We used a machine-learned model to estimate what the named method would give for every value below; these are not calculations or measurements. Some random noise has been added.

If you need the interstitial binding energy (relative to the existing neutral cluster and a distant neutral interstitial, positive if bound) for the defect in Si (Fd-3m) made by adding Fe at an interstitial site to a vacant site bordered by three Ge in substitutional positions, ML-estimated HSE06 gives 3.54 eV.
For the Al3MgV complex in Si (remark: all defects neutral), the ML-estimated HSE06 total vacancy-dopant binding energy is 5.1 eV.
Result for the nearest-neighbour configuration of the Na_Cu substitutional defect and one Sr atom in place of a host Cu atom in cuprite Cu2O, ML-estimated HSE06 level, neutral complex binding energy: 1.2 eV.
For the defect-pair binding energy for one Zn atom in an interstitial position in the first coordination shell of substitutional Ta on the Al site in zinc-blende AlAs (remark: all defects neutral), the ML-estimated HSE06 value is 0.7 eV.
Within the ML-estimated r2SCAN approximation, the relaxed separation work for the Au(001)/baddeleyite-type HfO2(-111) boundary decorated with C at a coverage of 1/3 ML (remark: not checked against measurements) takes the value 0.27 J/m².
